Machine-learning estimates, not calculations

ML-predicted r2SCAN+rVV10 gives a Pd(001)/β-gallia-structured Ga2O3(010) stack (remark: this method failed a lab check: a work of adhesion's change between two substrates) a work of separation of 1.8 J/m².